Surrogate-model predictions

ZrH2(101) on top of AgGaTe2(110) by ML-predicted r2SCAN+rVV10 (remark: this method failed a lab check: work of separation) -> work per unit area to separate the interface into two free surfaces 1.09 J/m^2